formula & symmetry & system & theory & remark & result \\
\hline
Ba3Sc2O5Se & P4/mmm & Ba migration by the vacancy mechanism, charge: 3, path: the easiest & ML-HSE06 on a learned potential's paths & - & migration energy ΔE$_m$ 2.00 eV \\
Mn3Pt & I4/mmm & - & ML-r²SCAN & without LO-TO splitting & highest Γ-point phonon frequency 250 1/cm \\